Machine-learning estimates, not calculations

| Crystal | Space group | Case | Functional | Result |
|---|---|---|---|---|
| monoclinic HfO2 | - | P on Hf's site next to Zr on Hf's site | estimated HSE06 | binding energy of the -1 complex 0.05 eV |
| 4H-SiC | P63mc | Cl at a site normally held by C with a single Ni interstitial as its nearest neighbour | ML-predicted HSE06 | binding energy (Fermi level at mid-gap) 0.7 eV |